# Estimates from a network trained on simulations for real and hypothetical materials (not calculations)

According to ML-r2SCAN meta-GGA, Pt₃Ni₃Al₂ [Pmmm, orthorhombic] has a lowest plasmon of 19.1 eV.
At the ML-r2SCAN meta-GGA level, ScW₃Ge₂ [P6₃/mmc, hexagonal] shows a lowest plasmon of 20.9 eV.
At the ML-r2SCAN meta-GGA level, Sr₂PdCu₄Al₃ [C2/m, monoclinic] shows a lowest plasmon of 11.8 eV.
According to ML-r2SCAN meta-GGA, LaIr2Ga [P6222] has a lowest plasmon of 13.4 eV.
At the ML-r2SCAN meta-GGA level, Ca₃Cu₃Zn [C2/m, monoclinic] shows a lowest plasmon of 10.2 eV.
At the ML-r2SCAN meta-GGA level, Ba₁₂GaSi₅ [Immm, orthorhombic] shows a lowest plasmon of 9.0 eV.
According to ML-r2SCAN meta-GGA, ScNiRhIr [F4̄3m, cubic] has a lowest plasmon of 12.1 eV.
According to ML-r2SCAN meta-GGA, Zr₆MnCu [I4/mmm, tetragonal] has a lowest plasmon of 16.4 eV.
According to ML-r2SCAN meta-GGA, Pr2Ni5N4 [C2/m] has a lowest plasmon of 13.1 eV.
According to ML-r²SCAN+rVV10, La₆As₂Sb₃S [C2/m, monoclinic] has a lowest plasmon of 0.6 eV.
According to ML-r2SCAN meta-GGA, HfNb₂Zn₂ [P4/mbm, tetragonal] has a lowest plasmon of 17.5 eV.
According to ML-r2SCAN meta-GGA, Sc3PdO [Cmcm] has a lowest plasmon of 10.9 eV.